- wolfram (Pm-3n), dilute In dopant: ML-DFT-r2SCAN solution energy relative to the elemental solute 1.91 eV